ML estimates for real and hypothetical materials:

ML-r2SCAN run on GaAgCu (No. 107) finished: transverse sound speed = 1.65 km/s
ML-r2SCAN run on Mg6TiY (No. 123) finished: transverse sound speed = 3.32 km/s
ML-r2SCAN run on Sn4CuCa (No. 63) finished: transverse sound speed = 1.40 km/s
ML-r²SCAN+rVV10 run on N10H10F2S2 (P-1) finished: transverse sound speed = 2.37 km/s
ML-r2SCAN run on YTmZn2Ga2 (P-3m1) finished: transverse sound speed = 2.91 km/s
ML-r2SCAN run on BiErSr2O6 (No. 14) finished: transverse sound speed = 3.15 km/s
ML-r2SCAN run on Mg5YBa4 (No. 123) finished: transverse sound speed = 1.96 km/s
ML-r2SCAN run on InCuPdHf (No. 216) finished: transverse sound speed = 1.93 km/s
ML-r2SCAN run on Sc2Si2O7 (No. 12) finished: transverse sound speed = 4.78 km/s
ML-r2SCAN run on Ba3CrO6 (P-1) finished: transverse sound speed = 1.87 km/s
ML-r2SCAN run on AlAg5P (No. 121) finished: transverse sound speed = 1.76 km/s
ML-r2SCAN run on GaNi6Se2 (No. 107) finished: transverse sound speed = 2.68 km/s
ML-r2SCAN run on AlNb2Ta (No. 65) finished: transverse sound speed = 2.51 km/s
ML-r2SCAN run on Rh2CdO4 (No. 227) finished: transverse sound speed = 2.42 km/s
ML-r2SCAN run on Y11Sb3O24 (No. 1) finished: transverse sound speed = 3.71 km/s
ML-r²SCAN+rVV10 run on Na3Sb (No. 225) finished: transverse sound speed = 2.14 km/s
ML-r2SCAN run on LaRhInAl4 (P4/mmm) finished: transverse sound speed = 3.36 km/s
ML-r²SCAN+rVV10 run on Li2SnGeS4 (I-42m) finished: transverse sound speed = 2.29 km/s
ML-r2SCAN run on Cu2InYGe2 (No. 164) finished: transverse sound speed = 2.41 km/s
ML-r²SCAN+U run on Mn2K3RbF12 (No. 115) finished: transverse sound speed = 2.02 km/s
ML-r²SCAN+rVV10 run on SnCdAs2 (No. 115) finished: transverse sound speed = 2.09 km/s
ML-r²SCAN+rVV10 run on Ga4Ca5Te4S7 (No. 44) finished: transverse sound speed = 2.24 km/s
ML-r2SCAN run on CdPd (No. 123) finished: transverse sound speed = 2.04 km/s
ML-r2SCAN run on Y3Pt2Sn3 (Cmcm) finished: transverse sound speed = 2.28 km/s
ML-r2SCAN run on Ga3Zr2Sc (No. 123) finished: transverse sound speed = 2.60 km/s
ML-r2SCAN run on Ta8Zr3Ge (No. 160) finished: transverse sound speed = 1.83 km/s
ML-r2SCAN run on Zr2SeO (No. 15) finished: transverse sound speed = 3.09 km/s
ML-r2SCAN run on Y4Sb4PdAu3 (No. 216) finished: transverse sound speed = 2.08 km/s
ML-r2SCAN run on Ca2RuBi3Ge4 (P-4m2) finished: transverse sound speed = 1.31 km/s
ML-r2SCAN run on Sr2La2Zn3Si5 (P-6m2) finished: transverse sound speed = 3.20 km/s
ML-r2SCAN run on Al3SnY3Ge2 (No. 189) finished: transverse sound speed = 2.84 km/s
ML-r²SCAN+rVV10 run on Zn3BaS4 (No. 3) finished: transverse sound speed = 2.47 km/s